Estimated by a model fitted to DFT

Formula & Theory & Remark & Interface separation energy [J/m2] \\
\hline
P63/mmc Zr(10-11) on P-3m1 MgBe2N2(0001) & estimated r2SCAN+rVV10 & this method failed a lab check: work of separation & 1.36 \\